glassy Si0.96Ti0.04Ox | ML-r2SCAN+rVV10 (remark: a learned potential made the glass) | density 2.24 g/cm³
InP (001) contacted by RhSi | ML-DFT-r2SCAN | interface energy 1.17 J/m²